Machine-learning estimates, not calculations

{"compound": "tetragonal PdHg(101) with an orthorhombic V6Si5(010) overlayer", "method": "estimated r2SCAN+rVV10", "work of separation [J/m²]": 2.77}
{"compound": "Pm-3m NbO(100) on Im-3m Ra(110)", "method": "estimated r2SCAN+rVV10", "work of separation [J/m²]": 1.47}
{"compound": "trigonal MgI2(01-11) with a tetragonal BaCu2O2(001) overlayer", "method": "estimated r2SCAN+rVV10", "work of separation [J/m²]": 0.84}
{"compound": "P4/mcc NbTe4(110) on Amm2 La4O4Se3(110)", "method": "estimated r2SCAN+rVV10", "remark": "this method failed a lab check: work of separation", "work of separation [J/m²]": 0.67}